# Machine-learning estimates (not first-principles results)

crystal  space group  theory  magnitude of the valence-band spin splitting [meV]
Li4PbTiO6  C2  ML-r²SCAN + spin-orbit coupling  6.94
ErBr2Cl  Pnna  ML-r²SCAN + spin-orbit coupling  0.00
SrLi6CoReO8  P-1  ML-r²SCAN + spin-orbit coupling  0.00
Fr2Na2LaCoAgF12  P-4m2  ML-r²SCAN + spin-orbit coupling  0.02
C14H20FIrN2S  P-1  ML-r²SCAN + spin-orbit coupling  0.00
ordered Cs0.5Rb0.375Na0.125H  R-3m  ML-r²SCAN + spin-orbit coupling  0.00
Ca3In2O4S2  I4/mmm  ML-r²SCAN + spin-orbit coupling  0.00
Li3In2(PO4)3  R-3  ML-r²SCAN + spin-orbit coupling  0.00